- orthorhombic ZnAs(010)/orthorhombic InPO$_4$(112) stack, lattice match 2: ML-r2SCAN+rVV10 with HSE06 band edges valence band lineup (ZnAs measured from InPO$_4$) 3.31 eV
- cubic CaO(100)/tetragonal AgTaF$_6$(001) stack: ML-r2SCAN+rVV10 with HSE06 band edges valence band lineup (CaO measured from AgTaF$_6$) 2.16 eV
- orthorhombic Sr$_2$Nb$_2$O$_7$(010)/hexagonal BaAgP(11$\bar{2}$0) stack: ML-r2SCAN+rVV10 with HSE06 band edges valence band lineup (Sr$_2$Nb$_2$O$_7$ measured from BaAgP) -3.93 eV
- orthorhombic YAlO$_3$(001)/orthorhombic OsP$_2$(101) stack: ML-r2SCAN+rVV10 with HSE06 band edges valence band lineup (YAlO$_3$ measured from OsP$_2$) -3.29 eV
- chalcopyrite MgGeP$_2$(100)/tetragonal Pr$_2$O$_2$Te(103) stack: ML-r2SCAN+rVV10 with HSE06 band edges (remark: 4f levels left out) valence band lineup (MgGeP$_2$ measured from Pr$_2$O$_2$Te) 0.22 eV
- tetragonal ZnSnP$_2$(110)/tetragonal SnO$_2$(110) stack, lattice match 4: ML-r2SCAN+rVV10 with HSE06 band edges valence band lineup (ZnSnP$_2$ measured from SnO$_2$) 2.50 eV
- hexagonal CrSi$_2$(10$\bar{1}$0)/cubic ErNiSb(110) stack: ML-r2SCAN+rVV10 with HSE06 band edges (remark: 4f levels left out) valence band lineup (CrSi$_2$ measured from ErNiSb) -0.17 eV
- cubic GaP(110)/hexagonal GaS(0001) stack: ML-r2SCAN+rVV10 with HSE06 band edges valence band lineup (GaP measured from GaS) 0.41 eV